## AlGaAs (Al content 37.5%)/SiSn (Sn content 12.5%) grown on GaAs(110)
ML-HSE06 with spin–orbit coupling results
remark: this method failed a lab check
conduction band discontinuity ΔEc (positive if higher in Si₀.₈₇₅Sn₀.₁₂₅): -0.6 eV

## InGaAs (In content 31.25%)/In₀.₆₈₇₅Al₀.₃₁₂₅As₀.₅Sb₀.₅ grown on AlSb(001)
ML-HSE06 with spin–orbit coupling results
remark: this method failed a lab check
conduction band discontinuity ΔEc (positive if higher in In₀.₆₈₇₅Al₀.₃₁₂₅As₀.₅Sb₀.₅): 0.6 eV

## InAs/Hg0.3125Zn0.5625Cd0.125S0.125Se0.875 on InP(001)
ML-HSE06 with spin–orbit coupling results
remark: this method failed a lab check
conduction band discontinuity ΔEc (positive if higher in Hg₀.₃₁₂₅Zn₀.₅₆₂₅Cd₀.₁₂₅S₀.₁₂₅Se₀.₈₇₅): 0.2 eV

## In0.0625Al0.0625Ga0.875N/Al0.6875Ga0.3125N on GaN(0001)
ML-HSE06 with spin–orbit coupling results
remark: this method failed a lab check
conduction band discontinuity ΔEc (positive if higher in Al₀.₆₈₇₅Ga₀.₃₁₂₅N): 0.9 eV

## In0.9375Ga0.0625As0.4375P0.5625/Zn0.3125Cd0.625Mg0.0625S0.6875Se0.3125 on In0.25Ga0.75As(001)
ML-HSE06 with spin–orbit coupling results
remark: this method failed a lab check
conduction band discontinuity ΔEc (positive if higher in Zn₀.₃₁₂₅Cd₀.₆₂₅Mg₀.₀₆₂₅S₀.₆₈₇₅Se₀.₃₁₂₅): 0.1 eV

## GaSb/InGaP (In content 87.5%) grown on GaSb(110)
ML-HSE06 with spin–orbit coupling results
remark: this method failed a lab check
conduction band discontinuity ΔEc (positive if higher in In₀.₈₇₅Ga₀.₁₂₅P): -0.7 eV

## In₀.₅Ga₀.₅As₀.₉₃₇₅P₀.₀₆₂₅/InAs₀.₃₁₂₅P₀.₄₃₇₅Sb₀.₂₅ grown on InAs(001)
ML-HSE06 with spin–orbit coupling results
remark: this method failed a lab check
conduction band discontinuity ΔEc (positive if higher in InAs₀.₃₁₂₅P₀.₄₃₇₅Sb₀.₂₅): 0.1 eV

## In0.1875Ga0.8125As/In0.0625Ga0.9375As0.875P0.125 on Al0.125Ga0.875P(001)
ML-HSE06 with spin–orbit coupling results
remark: this method failed a lab check
conduction band discontinuity ΔEc (positive if higher in In₀.₀₆₂₅Ga₀.₉₃₇₅As₀.₈₇₅P₀.₁₂₅): 0.2 eV

## Al₀.₃₁₂₅Ga₀.₆₈₇₅As₀.₄₃₇₅P₀.₅₆₂₅/In₀.₈₁₂₅Ga₀.₁₈₇₅As₀.₅P₀.₅ grown on GaAs(110)
ML-HSE06 with spin–orbit coupling results
remark: this method failed a lab check
conduction band discontinuity ΔEc (positive if higher in In₀.₈₁₂₅Ga₀.₁₈₇₅As₀.₅P₀.₅): -0.5 eV

## InAlAs (In content 12.5%)/GaAsSb (Sb content 31.25%) grown on In₀.₆₂₅Al₀.₃₇₅As(001)
ML-HSE06 with spin–orbit coupling results
remark: this method failed a lab check
conduction band discontinuity ΔEc (positive if higher in GaAs₀.₆₈₇₅Sb₀.₃₁₂₅): -0.4 eV

## InAs0.9375P0.0625/ZnSe0.4375Te0.5625 on GaAs(110)
ML-HSE06 with spin–orbit coupling results
remark: this method failed a lab check
conduction band discontinuity ΔEc (positive if higher in ZnSe₀.₄₃₇₅Te₀.₅₆₂₅): 1.0 eV

## GaPSb (Sb content 43.75%)/In₀.₁₈₇₅Al₀.₁₈₇₅Ga₀.₆₂₅As grown on GaAs(001)
ML-HSE06 with spin–orbit coupling results
remark: this method failed a lab check
conduction band discontinuity ΔEc (positive if higher in In₀.₁₈₇₅Al₀.₁₈₇₅Ga₀.₆₂₅As): -0.4 eV

## AlPSb (Sb content 6.25%)/ZnSeTe (Te content 6.25%) grown on GaAs(001)
ML-HSE06 with spin–orbit coupling results
remark: this method failed a lab check
conduction band discontinuity ΔEc (positive if higher in ZnSe₀.₉₃₇₅Te₀.₀₆₂₅): 0.3 eV

## InAs/In₀.₃₁₂₅Ga₀.₆₈₇₅As₀.₂₅Sb₀.₇₅ grown on GaP(001)
ML-HSE06 with spin–orbit coupling results
remark: this method failed a lab check
conduction band discontinuity ΔEc (positive if higher in In₀.₃₁₂₅Ga₀.₆₈₇₅As₀.₂₅Sb₀.₇₅): 0.4 eV

## AlGaAs (Al content 31.25%)/Si grown on Ge(110)
ML-HSE06 with spin–orbit coupling results
remark: this method failed a lab check
conduction band discontinuity ΔEc (positive if higher in Si): -0.6 eV

## InAs/GaAs grown on GaAs(001)
ML-HSE06 with spin–orbit coupling results
remark: this method failed a lab check
conduction band discontinuity ΔEc (positive if higher in GaAs): 0.6 eV